Calculated results with some random noise added

[approximate HSE06] monoclinic HfO2 (space group P21/c, #14), lithium interstitial (Li_i) (remark: some electrons of Li_i(-1) may be the host's own): transition level above valence band (+1/-1) = 5.73 eV
[approximate HSE06] 4H-SiC (space group P63mc), N on C's site next to a vacancy of C: transition level above valence band (+3/+2) = 1.06 eV
[approximate r2SCAN] GeO2 (space group P3121), Li migration by the interstitial mechanism, α-quartz, charge +1: migration barrier (along [0 0 1]) = 0.1 eV
[approximate HSE06] gallium nitride (GaN), calcium on the gallium site next to calcium on the gallium site (CaGa–CaGa): binding energy (positive if they attract) (between neutral defects) = -0.12 eV
[approximate HSE06] Si, substitutional tellurium atom next to a substitutional platinum atom (TeSi–PtSi): binding energy (positive if they attract) (Pt_Si(0) + Te_Si(+2) → Pt_Si–Te_Si(+2)) = 0.85 eV
[approximate HSE06] monoclinic ZrO2, yttrium on the zirconium site next to niobium on the zirconium site (YZr–NbZr): binding energy (positive if they attract) (Nb_Zr(-1) + Y_Zr(-1) → Nb_Zr–Y_Zr(-2)) = -0.06 eV